Estimated by a model fitted to DFT

We ran surrogate HSE06 on substitutional Ca on the Hf site adjacent to Na substituting for Hf in monoclinic HfO2 (P21/c) and found that its pair binding energy (Ca_Hf(0) + Na_Hf(-1) → Ca_Hf–Na_Hf(-1)) is 1.14 eV. When the O vacancy and S at a site normally held by O on neighbouring sites in monoclinic ZrO2 (P21/c) is calculated with ML-HSE06, the binding energy (Fermi level at the host's own trapped hole's level) is -1.49 eV. We ran ML-estimated HSE06 on I on P's site next to Ti on Ga's site in 3C-GaP and found that its binding energy (attraction positive) for I_P(+2) + Ti_Ga(+1) → I_P–Ti_Ga(+3) is -0.47 eV. When In on Si's site next to a vacancy of Hf in hafnon (HfSiO4) is calculated with estimated HSE06, the binding energy for In_Si(-1) + v_Hf(0) → In_Si–v_Hf(-1) is 1.3 eV.